Estimates for ideal, clean interfaces

At the surrogate r²SCAN+rVV10 level, CuI(111)A (F-43m)/InSe(0001) (P6_3/mmc) shows a work of separation of 0.27 J m⁻².
According to surrogate r²SCAN+rVV10, TaN(10-10) (P-62m)/MgTiO3(0001) (R-3) (remark: this method failed a lab check: work of separation) has a work of separation of 2.37 J m⁻².